Estimates, from a fitted model

# ML-estimated high-frequency dielectric constant; ML-estimated polycrystalline bulk modulus [GPa]; ML-estimated average atomic volume [Å³]
PbPt0.3Hf0.7O3 (lead platinum hafnium oxide): 6.0 130 13.8
Bi0.26Ho0.74AsO4: 3.72 130 13.2
Y2SCl4: 3.72 38 25
NbGeHO5: 3.86 69 12.0
CBr: 3.60 12 21
RbC3I3F22: 2.24 10 15.8
MoI4: 7.2 15 36
Ti0.4Sn0.6O2 (titanium tin oxide): 4.72 200 11.3
CsBS2: 3.31 14 29
Al0.28C0.0004In0.0396Ga0.68N: 4.81 200 11.4
P63mc Al0.87Ga0.13N: 4.27 200 10.6
Al0.64In0.13Ga0.23N0.9C0.1: 4.73 180 11.5
Nd2O0.75S2.25 (P-3m1, #164): 6.1 90 22
Rb6CoSe4 (rubidium cobalt selenide): 3.54 19 37
HCl0.98Br0.02: 2.36 5.5 19.8
Al0.64In0.1105Zn0.0195Ga0.23N (P6_3mc, #186): 4.53 190 11.2
RbCoBr3 (rubidium cobalt bromide): 3.27 17 30
Rb2Pb3(SbS5)2: 6.6 20 28
Fm-3m Be2Si: 12.3 100 11.7
Ce0.4Nd0.6O1.85 (cerium neodymium oxide): 4.86 160 14.2
CsTiNdO4 (cesium titanium neodymium oxide): 3.98 78 16.2
Ga4S5Br2: 4.80 24 24
P4/nmm LaMnAsS: 9.2 58 23
K3FeF6 (potassium iron fluoride): 2.00 38 16.4